ML estimates for real and hypothetical materials:

At the ML-r²SCAN level, Mn6O (P-3m1) shows a resistivity at 300 K of 59 μΩ cm.

According to ML-r²SCAN, NbV2C (C2/m) has a resistivity at 300 K of 32.6 μΩ cm.

At the ML-r²SCAN level, NbSc2Se4 (Cmmm, no. 65) shows a resistivity at 300 K of 89 μΩ cm.

At the ML-r²SCAN level, Tl3O (P-31m, no. 162) shows a resistivity at 300 K of 76 μΩ cm.

According to ML-r²SCAN, BaZnGe (P63/mmc) has a resistivity at 300 K of 80 μΩ cm.

According to ML-r²SCAN, V2ZrC3 (P-3m1, no. 164) has a resistivity at 300 K of 71 μΩ cm.

According to ML-r²SCAN, Ni3Co3Mo (R3, no. 146) has a resistivity at 300 K of 37.2 μΩ cm.

At the ML-r²SCAN level, AgTi5B8 (R-3m, no. 166) shows a resistivity at 300 K of 21.5 μΩ cm.